Machine-learning estimates, not calculations

Fm-3m ScAs(100) on P-3m1 Er2O2Se(01-11)
functional: surrogate r²SCAN+rVV10
remark: this method failed a lab check: work of separation
work of separation: 1.04 J/m²